Neural-network predictions for real and hypothetical materials (not calculations):

Within ML-r2SCAN, a tetragonal TmAgW₂S₈(100) slab (P4/nnc, #126) (remark: 4f levels left out) is found to have an ionisation energy of 6.2 eV.
tetragonal Ca₅Ge₂Bi (I4/mcm, #140) was studied in ML-r2SCAN+rVV10, where its shear modulus μ equals 33 GPa.
a monoclinic Hg₂(O₂)F₂(100) slab (C2/m, #12) was studied in ML-r2SCAN, where its ionisation energy equals 6.4 eV.
a tetragonal Cd₄AgIn₃(101) slab (P4/mmm, #123) was studied in ML-r2SCAN, where its E_vac − E_F equals 4.0 eV.
Within ML-r2SCAN, tetragonal Hf₃Ni₄Sb₂As₂ (I4̄2m, #121) (remark: without LO-TO splitting) is found to have a highest-frequency Γ mode without LO–TO splitting of 256 1/cm.
Within ML-r2SCAN, orthorhombic Bi₂SnS₅ (Pbam, #55) (remark: without LO-TO splitting) is found to have a highest-frequency Γ mode without LO–TO splitting of 316 1/cm.
P4/mmm MnPt(110) on P4/nmm LaOF(001) was studied in ML-r2SCAN+rVV10 with HSE06 band edges (remark: this method failed a lab check), where its n-type Schottky barrier height equals 3.4 eV.
Within ML-r2SCAN, Gd2Ir2SiC (Immm) is found to have a shear modulus μ of 53 GPa.